Output of a DFT surrogate for possibly hypothetical materials (not calculations).

We ran ML-r2SCAN+rVV10 with HSE06 band edges on Fe(110) bonded to Y2Si2O7(110) and found that its electron barrier height is 2.20 eV.

We ran ML-r2SCAN+rVV10 with HSE06 band edges on NiAl(110) bonded to rutile-structured TiO2(100) and found that its electron barrier height is 0.29 eV.

When Ni(111) bonded to LaScO3(010) is calculated with ML-r2SCAN+rVV10 with HSE06 band edges, the electron barrier height is 3.24 eV.

We ran ML-r2SCAN+rVV10 with HSE06 band edges on Al3Sc(111) bonded to baddeleyite-structured HfO2(001) and found that its electron barrier height is 1.34 eV.

We ran ML-r2SCAN+rVV10 with HSE06 band edges on NiAl(110) bonded to Y2Si2O7(110) and found that its electron barrier height is 2.29 eV.

We ran ML-r2SCAN+rVV10 with HSE06 band edges on Bi(0001) bonded to CaCO3(10−14) and found that its electron barrier height is 3.75 eV.

We ran ML-r2SCAN+rVV10 with HSE06 band edges on Hf(0001) on Y2Si2O7(110) (thortveitite structure) and found that its electron barrier height is 1.61 eV.

We ran ML-r2SCAN+rVV10 with HSE06 band edges on Os(0001) bonded to SrO(001) and found that its electron barrier height is 2.77 eV.